Neural-network predictions for possibly hypothetical materials (not calculations):

| compound | method | result |
|---|---|---|
| tetragonal BaCu2O2 (001)/rhombohedral IrF3 (10-14) | ML-r2SCAN+rVV10 with HSE06 band edges | valence band discontinuity ΔEv (positive if higher in BaCu2O2) 0.04 eV |
| rock-salt KF (100)/cubic ScF3 (110), coincidence cell 2 | ML-r2SCAN+rVV10 with HSE06 band edges | valence band discontinuity ΔEv (positive if higher in KF) 1.83 eV |